According to ML-r2SCAN with HSE06 band edges, Ir2Si on SiGe(001) (remark: this method failed a lab check) has a φ_Bn of 0.81 eV.

At the ML-r²SCAN level, SrAg₂F₈ (I422, No. 97) shows a predicted energy band gap of 2.05 eV.